Estimated by a model fitted to DFT

orthorhombic ScSi(010) on hexagonal La(0001) by ML-estimated r2SCAN+rVV10 -> separation work 1.88 J/m2
Tl(0001) on a C-terminated W₂C(110) (ζ-Fe2N type) substrate by ML-estimated r2SCAN+rVV10 (remark: this method has passed no lab check, and failed one on pairs that react) -> ideal work of separation (W_sep) 1.52 J/m2